Estimates from a network trained on simulations for possibly hypothetical materials.

## a-SbSeS (atomic ratio Sb:Se:S = 4:42:54)
ML-r²SCAN+rVV10 results
remark: a learned potential made the glass
E: 11 GPa

## a-BaNbSbSe (atomic ratio Ba:Nb:Sb:Se = 43:18:13:26)
ML-r²SCAN+rVV10 results
remark: a learned potential made the glass
E: 29 GPa

## a-GeAs (atomic ratio Ge:As = 94:6)
ML-r²SCAN+rVV10 results
remark: a learned potential made the glass
E: 75 GPa

## WTaB amorphous alloy (atomic ratio W:Ta:B = 42:24:34)
ML-DFT-r2SCAN results
remark: a learned potential made the glass; the modulus is about 15% above a fully relaxed glass's
E: 286 GPa

## amorphous Co85P11Ge4
ML-DFT-r2SCAN results
remark: a learned potential made the glass; the modulus is about 15% above a fully relaxed glass's
E: 155 GPa

## a-Bi–Pb–Ti–O (30 at.% Bi, 10 at.% Pb, 1.7 at.% Ti and 58.3 at.% O)
ML-r²SCAN+rVV10 results
remark: a learned potential made the glass
E: 34 GPa

## amorphous Co55Au26B19
ML-DFT-r2SCAN results
remark: a learned potential made the glass; the modulus is about 15% above a fully relaxed glass's
E: 114 GPa

## a-Sc–In–Ga–O (21.6 at.% Sc, 11.6 at.% In, 6.8 at.% Ga and 60 at.% O)
ML-r²SCAN+rVV10 results
remark: a learned potential made the glass
E: 124 GPa